Surrogate-model predictions

- wurtzite GaN (space group P63mc), Sc-on-Ga substitution immediately neighbouring Ca at a site normally held by Ga: ML-predicted HSE06 binding energy (positive if they attract) (Ca_Ga(-1) + Sc_Ga(0) → Ca_Ga–Sc_Ga(-1)) 0 eV
- A-type La2O3, 1NN complex of the Cu interstitial with Y occupying one La site: ML-HSE06 binding energy in the neutral charge state 0.23 eV
- anatase TiO2, Cu_Ti-Zn_Ti pair: surrogate HSE06 reaction energy gain for Cu_Ti(-1) + Zn_Ti(-2) → Cu_Ti–Zn_Ti(-3) 0.2 eV
- cubic diamond (C), extra Li atom between lattice sites next to the Bi_C substitutional defect: ML-predicted HSE06 binding energy when E_F lies at the conduction band's bottom 2.27 eV
- β-Ga2O3 (space group C2/m), Na on the Ga sublattice paired with the Cd-on-Ga substitution at nearest-neighbour distance: ML-estimated HSE06 charge-neutral pair binding energy 0.68 eV
- zinc-blende InP (space group F-43m), complex of Zr replacing an In atom and a F atom at an interstitial site: ML-estimated HSE06 binding energy with pair and constituents neutral 1.74 eV
- sinoite (Si2N2O), Si-on-O substitution with Cd substituting for Si as its nearest neighbour: surrogate HSE06 binding energy for Cd_Si(0) + Si_O(+2) → Cd_Si–Si_O(+2) 6.53 eV
- α-Al2O3, nearest-neighbor pair of W replacing an Al atom and a Ta atom occupying an Al site: estimated HSE06 defect-pair binding energy for Ta_Al(0) + W_Al(0) → Ta_Al–W_Al(0) 1.42 eV
- zinc-blende AlAs (space group F-43m), N_As-V_As pair: surrogate HSE06 binding energy (positive if they attract) (between neutral defects) 0.33 eV
- tetragonal SrTiO3 (space group I4/mcm), Y on Sr's site next to Zr on Ti's site: ML-estimated HSE06 binding energy of the complex formed via Y_Sr(+1) + Zr_Ti(0) → Y_Sr–Zr_Ti(+1) -0.16 eV
- monoclinic ZrO2 (space group P21/c), chlorine in place of one oxygen atom paired with iodine replacing an oxygen atom: estimated HSE06 binding energy at E_F = mid-gap 0.3 eV
- cuprite Cu2O, S_O substitutional defect with an interstitial Cr atom as its nearest neighbour: ML-HSE06 binding energy evaluated at the valence band's top 0.04 eV
- cubic Y2O3 (space group Ia-3), Hf on Y's site next to Lu on Y's site: ML-predicted HSE06 binding energy with pair and constituents neutral 0.12 eV
- zinc-blende CdTe (space group F-43m), Ge_Cd-Sc_Cd complex: surrogate HSE06 energy gain upon Ge_Cd(+2) + Sc_Cd(+1) → Ge_Cd–Sc_Cd(+3) -0.45 eV
- sphalerite ZnTe, nearest-neighbor pair of substitutional Hf on the Zn sublattice and a C atom occupying a Te site: ML-estimated HSE06 neutral binding energy 3.98 eV
- bulk hexagonal BN, one Re atom in place of a host B atom immediately neighbouring the Fe_B substitutional defect: ML-estimated HSE06 binding energy at E_F = the conduction band's bottom 0.42 eV
- cubic BAs (space group F-43m), As occupying one B site adjacent to interstitial Mn: ML-predicted HSE06 complex binding energy for total charge +3 -0.85 eV
- wurtzite ZnO (space group P63mc), Te_O-V_Zn pair: ML-predicted HSE06 complex binding energy, Te_O(0) + v_Zn(0) → Te_O–v_Zn(0) 3.75 eV
- bixbyite In2O3 (space group Ia-3), nearest-neighbour configuration of the As-on-O substitution and Y substituting for In: estimated HSE06 binding energy for E_F pinned at mid-gap 0.17 eV
- 2H-MoS2 (space group P63/mmc), nearest-neighbour configuration of one Li atom in an interstitial position and an interstitial H atom: ML-HSE06 binding energy (positive if they attract) (H_i(-1) + Li_i(+1) → H_i–Li_i(0)) 0.92 eV
- zinc-blende GaAs (space group F-43m), S_As substitution paired with a Na_i interstitial: surrogate HSE06 neutral binding energy 0.04 eV
- 2H-WSe2 (space group P63/mmc), complex of Ti in place of one W atom and a Cr_i interstitial: surrogate HSE06 binding energy with pair and constituents neutral 3.27 eV
- m-HfO2, arsenic at a hafnium site paired with a nitrogen interstitial: ML-estimated HSE06 binding energy with the Fermi level at the host's own trapped hole's level 0.55 eV
- HfSiO4 (space group I41/amd), C on O's site next to La on Si's site: ML-predicted HSE06 binding energy (positive if they attract) (C_O(-2) + La_Si(-1) → C_O–La_Si(-3)) -1.06 eV